# Machine-learning estimates for possibly hypothetical materials

ML-DFT-PBEsol run on B2La3N3 [P2/m, no. 10] finished: density ρ = 6.62 g/cm3
ML-DFT-r2SCAN run on Ba3CaSb2O9 [Pm] finished: density ρ = 6.10 g/cm3
ML-r2SCAN+rVV10 run on Ga31MoP24Sb8 [R3m, no. 160] finished: density ρ = 4.67 g/cm3
ML-DFT-r2SCAN run on Ag2BiGePd6 [C2/m, no. 12] finished: density ρ = 11.2 g/cm3